ML-r2SCAN+rVV10 predicts that a (0 0 1)-oriented AsBrO4Te surface (P4/n, no. 85) has a surface energy σ of 0.2 J/m^2.